Machine-learning estimates, not calculations

formula  symmetry  case  method  binding energy associated with Co_i(0) + Na_i(+1) → Co_i–Na_i(+1) [eV]
HfO2  Pca21  Co at an interstitial site immediately neighbouring an interstitial Na atom  surrogate HSE06  0.12